ML-DFT (r2SCAN) predicts that monoclinic Tl$_2$Mg$_3$Te$_4$ [C2/c] has an electronic permittivity by r2SCAN of 7.32. ML-r2SCAN and HSE06 predicts that tetragonal Ba$_2$SrZr$_2$O$_7$ [I4/mmm] has an electronic permittivity of 3.95. ML-HSE06, on the structure from r2SCANh gives rhombohedral AcLa$_3$YB$_3$O$_{12}$ [R$\bar{3}$c] an electronic permittivity in HSE06 of 3.52. ML-DFT (r2SCAN) gives trigonal V$_3$CrBi$_4$S$_2$O$_{13}$ [P$\bar{3}$m1] an electronic permittivity of 6.90. ML-DFT (r2SCAN) gives triclinic SrGeAu$_2$I$_4$Cl$_2$ [P$\bar{1}$] an electronic permittivity by r2SCAN of 4.91. ML-DFT (r2SCAN) gives triclinic BaSiTe$_3$ [P$\bar{1}$] an electronic permittivity by r2SCAN of 7.43. ML-hybrid DFT (HSE06) gives monoclinic LiFe$_{21}$O$_{32}$ [C2] an electronic permittivity of 5.30. ML-hybrid DFT (HSE06) gives Ga2TaSbO8 [Cmmm] an electronic permittivity of 4.19. ML-HSE06, on the structure from r2SCAN gives monoclinic InSbO$_3$ [P2] an electronic permittivity in HSE06 of 4.14. ML-hybrid DFT (HSE06) gives orthorhombic Mg$_2$TiO$_4$ [Fddd] an electronic permittivity of 3.10. ML-r2SCAN+rVV10 and HSE06 predicts that triclinic C$_{14}$H$_{14}$CoCl$_2$O$_8$ [P$\bar{1}$] has an electronic permittivity of 2.87. ML-DFT (r2SCAN) predicts that RbK3Na12Se8 [P-3m1] has an electronic permittivity by r2SCAN of 3.52. ML-hybrid DFT (HSE06) gives monoclinic CaSe [P2$_1$/m] an electronic permittivity of 5.02. ML-hybrid DFT (HSE06) predicts that Ag2BeSiO4 [Pmmn] has an electronic permittivity of 3.77. ML-r2SCAN and r2SCAN+rVV10 gives monoclinic PbRhH$_2$F$_8$ [C2/m] an electronic permittivity of 3.33. ML-hybrid DFT (HSE06) gives orthorhombic AlThF$_7$ [Cmcm] an electronic permittivity of 2.20. ML-hybrid DFT (HSE06) predicts that BaSr7Ti8O24 [Pm-3m] has an electronic permittivity of 5.18. ML-r2SCAN and r2SCAN+rVV10 gives tetragonal RbAu(NH$_2$)$_4$ [P4/n] an electronic permittivity of 3.04. ML-DFT (r2SCAN) gives triclinic ErYO$_2$(SeO$_4$) [P$\bar{1}$] an electronic permittivity by r2SCAN of 3.60. ML-hybrid DFT (HSE06) gives rhombohedral Sr$_3$Ni$_2$O$_8$ [R$\bar{3}$m] an electronic permittivity of 4.19. ML-hybrid DFT (HSE06) gives BaCo2(PO4)2 [R-3] an electronic permittivity of 3.10. ML-DFT (r2SCAN) gives triclinic Cs$_3$In$_3$HgTe$_7$As$_2$ [P1] an electronic permittivity of 6.63. ML-hybrid DFT (HSE06) predicts that monoclinic PaNbO$_5$ [P2$_1$/c] has an electronic permittivity of 4.72. ML-hybrid DFT (HSE06) gives orthorhombic BaRa$_2$Ac$_2$La$_4$O$_{12}$ [Pnma] an electronic permittivity of 3.89. ML-hybrid DFT (HSE06) predicts that monoclinic K$_2$Cr$_2$O$_7$ [C2/c] has an electronic permittivity of 2.72. ML-DFT (r2SCAN) gives tetragonal KBa$_2$Bi$_3$O$_6$F$_2$ [P$\bar{4}$2m] an electronic permittivity of 4.59. ML-hybrid DFT (HSE06) predicts that rhombohedral NiZnO$_2$ [R$\bar{3}$m] has an electronic permittivity of 4.64. ML-HSE06, on the structure from r2SCAN gives hexagonal Na$_6$Ta$_3$Nb$_3$O$_{12}$(LaO$_3$)$_4$ [P$\bar{6}$2m] an electronic permittivity in HSE06 of 4.01. ML-DFT (r2SCAN) gives orthorhombic Rb$_6$O$_2$BrCl [Cmmm] an electronic permittivity by r2SCAN of 2.79. ML-DFT (r2SCAN) predicts that Sc2BrF5 [Cmmm] has an electronic permittivity by r2SCAN of 2.52. ML-hybrid DFT (HSE06) gives monoclinic KIn$_5$S$_7$ [P2$_1$/m] an electronic permittivity of 6.35. ML-DFT (r2SCAN) gives Ba4Y6Ge4Te19 [Ia-3] an electronic permittivity by r2SCAN of 8.9.